K₂LiPoS₄ (110) (I-42m) was studied in ML-r2SCAN meta-GGA, where its isotropic part of the surface stress tensor (positive for tension) equals 0.13 N/m. The (110) surface of Li2InAlS4 (I-4) was studied in ML-r2SCAN+rVV10, where its isotropic part of the surface stress tensor (positive for tension) equals 0.15 N/m. F₃FrPb (001) (Cmcm) was studied in ML-r2SCAN+rVV10, where its isotropic part of the surface stress tensor (positive for tension) equals -0.01 N/m. Within ML-r2SCAN meta-GGA, the (110) surface of As2S5 (Fdd2) is found to have an isotropic part of the surface stress tensor (positive for tension) of -0.06 N/m.